Machine-learning estimates, not calculations

With ML-estimated r²SCAN+rVV10, we obtain for a P4/mmm Ba2Nb5O9(001)/P63/mmc BaAgP(10-10) stack (remark: this method failed a lab check: work of separation) a work of separation of 0.69 J/m². With ML-estimated r²SCAN+rVV10, we obtain for Os(0001) on NaTaO3(010) (remark: this method failed a lab check: a work of adhesion's change between two substrates) a work of separation of 0.95 J/m². With ML-estimated r²SCAN+rVV10, we obtain for a Pm-3m NiAl(110)/P3221 SiO2(10-10) stack (remark: this method failed a lab check: work of separation) a work of separation of 2.3 J/m². Calculations on Fe(110) on NbB(010) (CrB structure) with ML-estimated r²SCAN+rVV10 (remark: this method has passed no lab check, and failed one on pairs that react) yield a work of separation of 4.4 J/m². With ML-estimated r²SCAN+rVV10, we obtain for a P-62m Pt2Ge(10-10)/Fdd2 Ag2O3(010) stack (remark: this method failed a lab check: work of separation) a work of separation of 3.44 J/m². Calculations on an Im-3m Na(110)/Fd-3m Gd2Ti2O7(110) stack with ML-estimated r²SCAN+rVV10 (remark: this method failed a lab check: work of separation) yield a work of separation of 0.9 J/m². With ML-estimated r²SCAN+rVV10, we obtain for a P-6m2 WN(0001)/P-3m1 MgI2(0001) stack (remark: this method failed a lab check: work of separation) a work of separation of 0.5 J/m². Calculations on a Cmme Pb2OClF(010)/Pbam PbZrO3(001) stack with ML-estimated r²SCAN+rVV10 yield a work of separation of 0.63 J/m². With ML-estimated r²SCAN+rVV10, we obtain for a Fm-3m Al(111)/R-3m RbTmS2(10-14) stack (remark: this method failed a lab check: work of separation) a work of separation of 0.79 J/m². With ML-estimated r²SCAN+rVV10, we obtain for a Cmcm TaB(010)/Im-3m Cr(110) stack a work of separation of 4.94 J/m². Calculations on a Pm-3m ScRh3(111)/Fm-3m Rb2Se(111) stack with ML-estimated r²SCAN+rVV10 (remark: this method failed a lab check: work of separation) yield a work of separation of 0.86 J/m². With ML-estimated r²SCAN+rVV10, we obtain for Pm-3m TbZn(110) on R-3c Ni3C(01-12) a work of separation of 3.7 J/m².